# Output of a DFT surrogate for possibly hypothetical materials

According to ML-HSE06 hybrid DFT, Li2InGaSe4 [I-4] has a predicted band gap of 2.9 eV. According to ML-r2SCAN+rVV10 with HSE06 band edges, a Zr3AlN(021) contact on BaF2(111) (remark: this method failed a lab check) has an electron barrier of 1.8 eV. At the ML-r2SCAN meta-GGA level, the (20-1) surface of Li3RhO4 [C2/m] shows an adsorption energy of CH3 by r2SCAN of 0.1 eV. At the ML-HSE06+SOC level, an In0.6875Al0.3125As0.25Sb0.75/Al0.9375Ga0.0625As0.0625Sb0.9375 heterostructure, pseudomorphic on InP(001) (remark: this method failed a lab check) shows a hole barrier from the first layer into the second of 0.3 eV.